Neural-network predictions for materials that may not exist.

ML-DFT-HSE06 run on Sr9H15PtI4Cl3 (space group C2) finished: predicted band gap = 3.59 eV
ML-DFT-HSE06 run on LiCaPaF8 (space group Pmmm) finished: predicted band gap = 6.44 eV